Output of a DFT surrogate for materials that may not exist (not simulated directly):

| compound | symmetry | case | method | enthalpy of solution from the pure element [eV] |
|---|---|---|---|---|
| Mo | Im-3m | dilute Th solute | ML-r²SCAN | 2.04 |
| Hf | P6/mmm | isolated Sc solute atom | ML-r²SCAN | 0.03 |
| fcc Pd | - | isolated Mo solute atom | ML-r²SCAN | -0.71 |
| Cu | Fm-3m | dilute Y solute | ML-r²SCAN | 1.07 |
| Mn | Im-3m | isolated Sc solute atom | ML-r²SCAN | 0.13 |
| Zn | Fm-3m | isolated Nb solute atom | ML-r²SCAN | 0.27 |